Estimated by a model fitted to DFT

Crystal & Method & Work of separation per unit area [J m⁻²] \\
\hline
film of Ni$_3$N(10$\bar{1}$1) (P6$_3$22) on W(110) (Im$\bar{3}$m) & estimated r2SCAN+rVV10 & 5.1 \\
Pm-3n Nb3Au(111) on Fm-3m Cu(111) & estimated r2SCAN+rVV10 & 3.38 \\